Rough figures, taken from calculations and perturbed at random

{"formula": "wurtzite GaN", "case": "Al substituting for Ga paired with a Mn atom occupying a Ga site", "xc": "approximate HSE06", "0/-1 thermodynamic level below the CBM [eV]": 1.51}